β-Ga1.75In0.25O3/β-Al1.25In0.25Ga0.5O3 heterojunction on a (010) β-Al0.5In0.25Ga1.25O3 substrate
functional: an ML model of a dielectric-dependent hybrid + spin-orbit coupling
remark: this method failed a lab check
valence-band edge of β-In0.25Ga1.75O3 above that of β-Al1.25In0.25Ga0.5O3: 0.11 eV

SrMg2AuSi (space group I4mm)
functional: ML-r2SCAN meta-GGA
Drude plasma frequency: 4.70 eV

ordered GeTe0.5S0.5 (space group P21/m), (100) surface
functional: ML-r2SCAN meta-GGA
ionization potential: 4.64 eV

MgNi3O4 (space group Cm), Cl substitutional on O
functional: ML-r2SCAN with HSE06 band edges
remark: further charges may be stable
(+/0) thermodynamic transition level above the valence band edge: 2.76 eV

KNb0.75Sb0.25O3/Ba0.5Pb0.5Hf0.25Ge0.75O3 on Ba0.5Pb0.5SnO3(001)
functional: an ML model of a dielectric-dependent hybrid + spin-orbit coupling
remark: this method failed a lab check
valence-band edge of KNb0.75Sb0.25O3 above that of Ba0.5Pb0.5Hf0.25Ge0.75O3: -0.39 eV

amorphous Si71B17Zr12 oxynitride with 18% N
functional: ML-r2SCAN+rVV10
remark: a learned potential made the glass
E_form: -2.57 eV per atom

non-crystalline La2O3-SiO2-SrO (32.1 mol% SiO2 and 21.9 mol% SrO, balance La2O3)
functional: ML-HSE06 hybrid DFT
remark: a learned potential made the glass
estimated energy gap including band tails: 5.04 eV

Ca2PdO4 (space group Imma)
functional: ML-r2SCAN meta-GGA
formation energy per atom: -2.08 eV per atom

CaScGa2 (space group P4/mmm)
functional: ML-r2SCAN meta-GGA
formation energy per atom: -0.54 eV per atom

Al0.8125In0.1875N/Zn0.875Mg0.125O heterojunction on a (10−10) In0.125Ga0.875N substrate
functional: ML-HSE06 + spin-orbit coupling
remark: this method failed a lab check
valence-band edge of In0.1875Al0.8125N above that of Mg0.125Zn0.875O: -0.23 eV

CaBi2HfO6 (space group R3)
functional: ML-r2SCAN, quasi-harmonic to first order
αV/3 at 300 K (r2SCAN): 7.6 ppm/K

Mo3Lu in contact with a-HfSiO4
functional: ML-r2SCAN meta-GGA
remark: a learned potential made the glass
unrelaxed work of adhesion: 2.29 J m⁻²